Cu$_{3}$SnF$_{8}$ [C222, #21] | ML-r2SCAN+U | plasma energy ħω_p 0.6 eV
La$_{4}$AuAl$_{12}$ [Im$\bar{3}$m, #229] | ML-r2SCAN | plasma energy ħω_p 3.4 eV
tetragonal Pt2 Si2 Sm1 [P4/nmm] | ML-r2SCAN | plasma energy ħω_p 4.9 eV
Tb$_{2}$MgNi$_{6}$Al$_{9}$ [P6/mmm, #191] | ML-r2SCAN | plasma energy ħω_p 3.9 eV
DyNb$_{2}$SiNi$_{2}$C$_{2}$ [Amm2, #38] | ML-r2SCAN | plasma energy ħω_p 2.6 eV
YInBi [I4/mmm, #139] | ML-r2SCAN+rVV10 | plasma energy ħω_p 4.3 eV
Ca$_{4}$Ag$_{2}$Ge [R$\bar{3}$m, #166] | ML-r2SCAN | plasma energy ħω_p 2.9 eV
Hf$_{5}$As$_{4}$ [I4/m, #87] | ML-r2SCAN | plasma energy ħω_p 2.9 eV
RhGe2 [C2/m] | ML-r2SCAN | plasma energy ħω_p 3.9 eV
Mg$_{24}$MnGaNi$_{4}$ [I4mm, #107] | ML-r2SCAN | plasma energy ħω_p 4.1 eV
La$_{10}$Sn$_{4}$BiO$_{4}$ [P$\bar{1}$, #2] | ML-r2SCAN | plasma energy ħω_p 1.7 eV
Nb$_{12}$SnRu$_{5}$ [Immm, #71] | ML-r2SCAN | plasma energy ħω_p 3.0 eV
Sc$_{2}$Cu$_{3}$Au [R$\bar{3}$m, #166] | ML-r2SCAN | plasma energy ħω_p 4.6 eV
Mg5PdGa4 [P4/mmm] | ML-r2SCAN | plasma energy ħω_p 8.2 eV
YScCuAl [F$\bar{4}$3m, #216] | ML-r2SCAN | plasma energy ħω_p 3.5 eV
La$_{6}$PSe$_{5}$ [C2/m, #12] | ML-r2SCAN+rVV10 | plasma energy ħω_p 4.0 eV